Tl4Ce3YS8 [R-3m] by ML-HSE => electronic permittivity 5.9